- LiAgHg2Cl6 (R-3): ML-r2SCAN+rVV10 shifted to the HSE06 gap birefringence value (Δn) at λ = 589 nm 0.08
- NiCu6Au (P4/mmm): ML-r2SCAN meta-GGA Q_LSP (−ε′/ε″) at 633 nm 0.9
- Rb2Na6Be3ZnCl16 (P2): ML-HSE06 hybrid DFT estimated direct band gap with SOC 6.3 eV
- CrAsAl (P4_2/mmc): ML-r2SCAN meta-GGA ħω of the lowest plasmon 19 eV
- MgHf2Nb3 (P4/mmm): ML-r2SCAN meta-GGA DOS at the Fermi level 1.2 per eV per atom
- ScBiS (P4/nmm): ML-r2SCAN+rVV10 ΔHf (incl. SOC) -1.3 eV/atom
- La4Y3ScSi8Ru8 (P1): ML-r2SCAN meta-GGA stiffness coefficient c66 77 GPa
- CsKOsO4 (I-4): ML-HSE06 hybrid DFT estimated E_gap with SO coupling 2.7 eV
- Y3Ni3Al (Cmcm): ML-r2SCAN meta-GGA cohesive energy 4.8 eV/atom
- Sc2TiO5 (P1): ML-r2SCAN meta-GGA cohesive energy 7.0 eV/atom
- Si-Al-Zr-O-N glass (cation ratio Si:Al:Zr = 73:14:13, N/(N+O) = 0.22): ML-r2SCAN+rVV10 (remark: a learned potential made the glass) mean bond length 1.75 Å
- Ti2IrBe (F-43m): ML-r2SCAN meta-GGA K/G 3.7
- Be2SnGeP4 (P-4m2): ML-r2SCAN meta-GGA bandgap pressure coefficient αP -20 meV/GPa
- Y3Mg3SiPd2 (P-62m): ML-r2SCAN meta-GGA Debye characteristic temperature 293 K
- Ca2V3O8 (P3_121), 300 K: ML-r2SCAN meta-GGA phonon thermal diffusivity 1.0 mm²/s
- Sc3GaO6 (Cmc21): ML-r2SCAN+rVV10 effective mass of holes in the c direction 1.5 m_0